## Y2C on Si(110)
ML-r²SCAN results
interface energy: -0.30 J/m²

## orthorhombic K5U5V4P6O40 [No. 63]
ML-r²SCAN+U results
hole mass: 29.3 m_e